Output of a DFT surrogate for possibly hypothetical materials:

With ML-RPBE, we obtain for the (114) surface of CaPd5Cu2 (space group I4/mmm) an adsorption energy of CO calculated with the RPBE functional of -1.80 eV. With ML-RPBE, we obtain for the (1110) surface of SrMnNiGe2 (space group I-4m2) an adsorption energy of CH3 calculated with the RPBE functional of 0.78 eV. Calculations on the (210) surface of LaPt3 (space group Pm-3m) with an ML model of the study of adsorption in HSE06 (starting from r2SCAN's structures) yield a S adsorption energy (HSE06) of -2.04 eV. Calculations on the (10-10) surface of CoGa2Bi3 (space group P63/mmc) with ML-r²SCAN yield a ΔE_S* (r2SCAN) of -0.58 eV. Calculations on the (10-14) surface of WNiP2 (space group P63/mmc) with ML-RPBE yield an O adsorption energy (RPBE) of -0.68 eV. With ML-RPBE, we obtain for the (111) surface of ScTaSn (space group P4/nmm) a N adsorption energy (RPBE) of -2.19 eV. Calculations on a (100) slab of B2LaNi5 (space group Immm) with ML-RPBE yield a H adsorption energy (RPBE) of -0.68 eV. With ML-RPBE, we obtain for a (201) slab of GeLu2Pd2 (space group P4/mbm) an adsorption energy of CH3 calculated with the RPBE functional of 0.60 eV. Calculations on a (110) slab of GaGePt (space group F-43m) with ML-r²SCAN yield a *NH3 adsorption energy ΔE from r2SCAN of -0.88 eV. With an ML model of the study of adsorption in HSE06+D4 (starting from r2SCAN's structures), we obtain for a (0001) slab of Os2Pr (space group P63/mmc) an adsorption energy of oxygen from HSE06 with the D4 dispersion correction of -1.38 eV. Calculations on the (101) surface of NiMn2Se4 (space group C2/m) with ML-RPBE yield a N adsorption energy (RPBE) of 1.85 eV. Calculations on a (10-1) slab of B3Ca6Fe5MnSi2 (space group C2/m) with an ML model of the study of adsorption in HSE06+D4 (starting from r2SCAN's structures) yield an adsorption energy of hydrogen from HSE06 with the D4 dispersion correction of -0.92 eV. Calculations on a (111) slab of SiSr2 (space group Fm-3m) with an ML model of the study of adsorption in HSE06 (starting from r2SCAN's structures) yield a S adsorption energy (HSE06) of -2.04 eV. Calculations on a (210) slab of N4Ti3Zr (space group Pm-3m) with an ML model of the study of adsorption in HSE06+D4 (starting from r2SCAN+rVV10's structures) yield an adsorption energy of oxygen from HSE06 with the D4 dispersion correction of -1.33 eV. With ML-RPBE, we obtain for a (100) slab of K4SrW (space group P-1) an adsorption energy of NH calculated with the RPBE functional of -0.03 eV. Calculations on a (110) slab of Bi3LuO6 (space group Cmc21) with an ML model of the study of adsorption in HSE06 (starting from r2SCAN's structures) yield an OH adsorption energy (HSE06) of 1.50 eV. Calculations on a (001) slab of Ga3Pt4Y2 (space group Cmce) with ML-r²SCAN yield a *OH adsorption energy ΔE from r2SCAN of -1.60 eV. With ML-RPBE, we obtain for a (0001) slab of AuPrZn2 (space group R-3m) an adsorption energy of CH3 calculated with the RPBE functional of 0.58 eV. Calculations on the (10-14) surface of AgSiTe2 (space group R-3m) with ML-r²SCAN yield a *OOH adsorption energy ΔE from r2SCAN of 3.55 eV. Calculations on the (110) surface of Fe2AuSi (space group Fm-3m) with an ML model of the study of adsorption in HSE06+D4 (starting from r2SCAN's structures) yield an adsorption energy of hydrogen from HSE06 with the D4 dispersion correction of -0.61 eV. With ML-RPBE, we obtain for a (100) slab of AlFeS3 (space group P21/m) a N adsorption energy (RPBE) of 2.02 eV. With ML-RPBE, we obtain for a (21-30) slab of Fe4TaZn2Zr2 (space group P-31m) an adsorption energy of OOH calculated with the RPBE functional of 1.76 eV. With an ML model of the study of adsorption in HSE06+D4 (starting from r2SCAN's structures), we obtain for the (001) surface of SrAsP2 (space group C2/m) a HSE06-D4 adsorption energy of OH of -0.52 eV. Calculations on a (111) slab of MnSn3V12 (space group Pmmm) with an ML model of the study of adsorption in HSE06+D4 (starting from r2SCAN's structures) yield a HSE06-D4 adsorption energy of CO of -3.27 eV. With ML-r²SCAN, we obtain for a (10-14) slab of NbNiP2 (space group P63/mmc) a *H2O adsorption energy ΔE from r2SCAN of -0.86 eV. Calculations on a (0001) slab of Ba2CuMg (space group P63/mmc) with ML-RPBE yield a N adsorption energy (RPBE) of -0.64 eV. Calculations on a (100) slab of NbNiPZr (space group P21/m) with ML-r²SCAN yield a ΔE_H* (r2SCAN) of -1.05 eV. Calculations on a (010) slab of MgN4NiTa2 (space group C2) with ML-RPBE yield a N adsorption energy (RPBE) of 0.52 eV. With ML-RPBE, we obtain for the (103) surface of LaNi2GeP (space group I4mm) a S adsorption energy (RPBE) of -1.43 eV. Calculations on a (100) slab of AlGaRb2Te4 (space group I-4) with ML-r²SCAN yield a *H2O adsorption energy ΔE from r2SCAN of -0.73 eV. Calculations on a (10-10) slab of Ga3LaPd2 (space group P6/mmm) with an ML model of the study of adsorption in HSE06+D4 (starting from r2SCAN's structures) yield an adsorption energy of sulfur from HSE06 with the D4 dispersion correction of -2.56 eV. With ML-RPBE, we obtain for a (001) slab of CaCeLa4Nb6O24 (space group P-1) a H adsorption energy (RPBE) of -0.42 eV.